Predictions of a model fitted to DFT:

Calculations on the interface between NbH$_{2}$ and O-terminated diamond(001) with ML-r2SCAN with HSE06 band edges (remark: this method failed a lab check) yield an electron barrier of 3.63 eV.
Calculations on monoclinic Ba$_{3}$Fe$_{2}$Ge$_{8}$La$_{3}$Ni$_{2}$ in C2/m with ML-r2SCAN yield a plasma frequency of 1.45 eV.
With ML-HSE06, we obtain for N substituting for Te (NTe) in tetragonal Ba$_{4}$In$_{2}$Se$_{5}$Te$_{2}$ in P4/mbm (remark: further charges may be stable) a transition level above valence band (+1/0) of 0.35 eV.
Calculations on monoclinic Sr$_{2}$AgGa intermetallic in P2$_{1}$/m with ML-r2SCAN yield a formation energy of -0.34 eV per atom.
With ML-HSE06+SOC, we obtain for AlSb/In0.5Ga0.5As0.875Sb0.125 on AlSb(001) (remark: this method failed a lab check) a hole barrier from the first layer into the second of -0.17 eV.
With ML-r2SCAN, we obtain for Sr$_{3}$In on an amorphous ZrO$_{2}$ substrate, with 7 interfacial O atoms per nm² (remark: a learned potential made the glass) a unrelaxed work of separation of 3.21 J/m².
With ML-r2SCAN, we obtain for orthorhombic Be$_{2}$N$_{4}$SbY in Pmn2$_{1}$ a mean lattice thermal conductivity with one isotope of each element at 300 K by the Boltzmann equation in r2SCAN of 7.6 W/(m K).
With ML-r2SCAN+rVV10, we obtain for single-layer ZrSe$_{3}$/HfN(100) a unrelaxed work of separation of 2.81 J/m².
Calculations on amorphous Ga-Si-Ge-S (28 at.% Si, 15 at.% Ge and 9 at.% S, balance Ga) with ML-r2SCAN+D3 (remark: a learned potential made the glass) yield a formation energy of -0.35 eV/atom.
Calculations on the interface between NbIr$_{3}$ and AlGaN$_{2}$(000$\bar{1}$) with ML-r2SCAN with HSE06 band edges (remark: this method failed a lab check) yield an electron barrier of 2.08 eV.
Calculations on amorphous C93H7 at 1.827 g/cm³ with ML-r2SCAN+rVV10 (remark: a learned potential made the glass) yield a Young's modulus of 175 GPa.
Calculations on P63mc CdS(11-20) on R-3m LiPb(10-11) with ML-r2SCAN+rVV10 (remark: this method failed a lab check) yield a work of separation of 0.92 J/m².